a-B0.6Ga0.4O1.09N0.27 on SiGe; ML-r2SCAN with hybrid band edges (remark: a learned potential made the glass; this method failed a lab check); band offset CBM(B0.6Ga0.4O1.09N0.27) − CBM(SiGe): 1.83 eV